1. crystalline W3Au on amorphous ZrO2 with 4.5 O/nm² between them: ML-DFT-r2SCAN (remark: a learned potential made the glass; this method failed a lab check) effective work function 4.44 eV
2. amorphous Si20Ge5Se45Te30: ML-r2SCAN with HSE06's shift (remark: a learned potential made the glass; this method failed a lab check) predicted Tauc gap 1.20 eV
3. Fe(110) on a SrVO3(110) (cubic perovskite type) substrate: ML-r2SCAN+rVV10 (remark: this method failed a lab check) work of separation 2.03 J/m²
4. LaPd2SnP (P4/nmm), neutral Sn vacancy, Sn-rich: ML-DFT-r2SCAN formation energy 1.59 eV
5. La-Pb-Sn compound La3PbSn6 (Cmmm): ML-DFT-r2SCAN plasma frequency 3.70 eV
6. titanium zirconium nitride (Ti5Zr4N) (Immm), interchange of one Zr atom and one N atom, charge: 0: ML-DFT-r2SCAN energy to exchange two nearby atoms 3.47 eV
7. interface of YScO3 with Ba0.5Sr0.5Hf0.25Ti0.75O3 grown on BiScO3(001): an ML model of a dielectric-dependent hybrid with spin–orbit coupling (remark: this method failed a lab check) hole barrier from the first layer into the second -0.10 eV
8. SrMgHg6Pt2Au (C2/m): ML-DFT-r2SCAN plasma frequency 4.33 eV
9. amorphous Ge46Si7Te42Se5: ML-r2SCAN with HSE06's shift (remark: a learned potential made the glass; this method failed a lab check) predicted Tauc gap 0.48 eV
10. ZrMo2 on AlAs(110): ML-DFT-r2SCAN interface energy 0.57 J/m²
11. BeGe(BO3)2 (C2): ML-DFT-r2SCAN (remark: without LO-TO splitting) highest zone-center phonon frequency 1380 cm-1
12. Tutton salt Tl2Co(SeO4)2·6H2O: ML-r2SCAN+U predicted band gap 3.76 eV